# Surrogate-model predictions for known or invented materials (not first-principles results)

In$_x$Al$_{1-x}$Sb (x = 0.0625)/Al$_{0.625}$Ga$_{0.375}$As$_{0.0625}$Sb$_{0.9375}$ heterojunction, pseudomorphic on GaSb(001) by ML-HSE06 + SOC (remark: this method failed a lab check) → hole barrier from In$_{0.0625}$Al$_{0.9375}$Sb into Al$_{0.625}$Ga$_{0.375}$As$_{0.0625}$Sb$_{0.9375}$ -0.08 eV
AlAs/Al$_x$Ga$_{1-x}$As (x = 0.3125) heterojunction, pseudomorphic on Al$_{0.125}$Ga$_{0.875}$As(001) by ML-HSE06 + SOC (remark: this method failed a lab check) → hole barrier from AlAs into Al$_{0.3125}$Ga$_{0.6875}$As -0.41 eV
Al$_{0.25}$Ga$_{0.75}$As$_{0.5}$P$_{0.5}$/ZnS$_{1-x}$Te$_x$ (x = 0.4375) heterojunction, pseudomorphic on GaAs(001) by ML-HSE06 + SOC (remark: this method failed a lab check) → hole barrier from Al$_{0.25}$Ga$_{0.75}$As$_{0.5}$P$_{0.5}$ into ZnS$_{0.5625}$Te$_{0.4375}$ 0.19 eV
In$_x$Al$_{1-x}$P (x = 0.875)/Al$_{0.125}$Ga$_{0.875}$As$_{0.3125}$Sb$_{0.6875}$ heterojunction, pseudomorphic on InP(001) by ML-HSE06 + SOC (remark: this method failed a lab check) → hole barrier from In$_{0.875}$Al$_{0.125}$P into Al$_{0.125}$Ga$_{0.875}$As$_{0.3125}$Sb$_{0.6875}$ -1.00 eV
AlSb/In$_x$Ga$_{1-x}$As (x = 0.9375) heterojunction, pseudomorphic on In$_{0.3125}$Ga$_{0.6875}$Sb(001) by ML-HSE06 + SOC (remark: this method failed a lab check) → hole barrier from AlSb into In$_{0.9375}$Ga$_{0.0625}$As 0.04 eV
Si$_{1-x}$Ge$_x$ (x = 0.25)/Si$_{0.46875}$Ge$_{0.40625}$Sn$_{0.125}$ heterojunction, pseudomorphic on Si$_{0.375}$Ge$_{0.625}$(001) by ML-HSE06 + SOC (remark: this method failed a lab check) → hole barrier from Si$_{0.75}$Ge$_{0.25}$ into Si$_{0.46875}$Ge$_{0.40625}$Sn$_{0.125}$ -0.40 eV
Zn$_x$Cd$_{1-x}$Te (x = 0.8125)/In$_{0.8125}$Al$_{0.1875}$As$_{0.9375}$Sb$_{0.0625}$ heterojunction, pseudomorphic on InAs(110) by ML-HSE06 + SOC (remark: this method failed a lab check) → hole barrier from Zn$_{0.8125}$Cd$_{0.1875}$Te into In$_{0.8125}$Al$_{0.1875}$As$_{0.9375}$Sb$_{0.0625}$ -0.05 eV
Al$_x$Ga$_{1-x}$As (x = 0.0625)/In$_x$Al$_{1-x}$P (x = 0.6875) heterojunction, pseudomorphic on GaAs(001) by ML-HSE06 + SOC (remark: this method failed a lab check) → hole barrier from Al$_{0.0625}$Ga$_{0.9375}$As into In$_{0.6875}$Al$_{0.3125}$P 0.52 eV
Zn$_x$Cd$_{1-x}$S (x = 0.125)/Cd$_x$Mg$_{1-x}$S (x = 0.5625) heterojunction, pseudomorphic on GaAs(001) by ML-HSE06 + SOC (remark: this method failed a lab check) → hole barrier from Zn$_{0.125}$Cd$_{0.875}$S into Cd$_{0.5625}$Mg$_{0.4375}$S 0.37 eV
In0.125Ga0.875As0.5625P0.4375/Al0.25Ga0.75As on AlAs0.1875P0.8125(001) by ML-HSE06 + SOC (remark: this method failed a lab check) → hole barrier from In$_{0.125}$Ga$_{0.875}$As$_{0.5625}$P$_{0.4375}$ into Al$_{0.25}$Ga$_{0.75}$As -0.06 eV
GaAs0.4375Sb0.5625/In0.3125Al0.6875As0.5Sb0.5 on GaAs(001) by ML-HSE06 + SOC (remark: this method failed a lab check) → hole barrier from GaAs$_{0.4375}$Sb$_{0.5625}$ into In$_{0.3125}$Al$_{0.6875}$As$_{0.5}$Sb$_{0.5}$ 0.26 eV
In$_{0.25}$Al$_{0.3125}$Ga$_{0.4375}$As/Zn$_{0.3125}$Cd$_{0.6875}$Se$_{0.875}$Te$_{0.125}$ heterojunction, pseudomorphic on In$_{0.25}$Al$_{0.75}$As(001) by ML-HSE06 + SOC (remark: this method failed a lab check) → hole barrier from In$_{0.25}$Al$_{0.3125}$Ga$_{0.4375}$As into Zn$_{0.3125}$Cd$_{0.6875}$Se$_{0.875}$Te$_{0.125}$ 0.38 eV